Estimated by a model fitted to DFT

With estimated HSE06, we obtain for the H-W pair (H_i–W_Ga) in α-GaN a binding energy Eb for p-type limit, EF = Ev (energy released on pairing) of -1.2 eV. Calculations on the vacancy-As pair (V_O–As_Y) in cubic O3Y2 with surrogate HSE06 yield a binding energy Eb for As_Y²⁻ + V_O⁺ ⇌ (As_Y–V_O)⁻ (energy released on pairing) of 2.08 eV. Calculations on the S-As pair (S_Si–As_Si) in zinc-blende GeSi (modeled as an ordered alloy) with ML-HSE06 yield a binding energy Eb for As_Si⁺ + S_Si⁰ ⇌ (As_Si–S_Si)⁺ (energy released on pairing) of 0.24 eV. Calculations on interstitial As diffusion in cuprite Cu2O (q = +5) with ML-HSE06 yield a migration barrier of 1.31 eV. With ML-estimated HSE06, we obtain for Be on Si's site next to Sn on Si's site in beta-Si3N4 (space group P63/m) a binding energy Eb for neutral defects (energy released on pairing) of 0.45 eV. Calculations on the W-C pair (W_Ga–C_As) in zinc-blende AsGa with ML-estimated HSE06 yield a binding energy Eb for EF = Ev + Eg/2 (energy released on pairing) of 0.44 eV. With estimated HSE06, we obtain for the S-N pair (S_Si–N_C) in 4H-CSi a binding energy Eb for N_C⁺ + S_Si²⁺ ⇌ (N_C–S_Si)³⁺ (energy released on pairing) of -1.65 eV. Calculations on the Si-Mn pair (Si_O–Mn_Hf) in monoclinic HfO2 with surrogate HSE06 (remark: shallow levels aren't counted) yield a (3+/2+) thermodynamic transition level above the valence band edge of 2.23 eV.